# Neural-network predictions for materials that may not exist

With ML-r²SCAN, we obtain for BiScRuO$_{6}$ (bismuth scandium ruthenium oxide) (P-31c, trigonal) a Young's modulus of 175 GPa.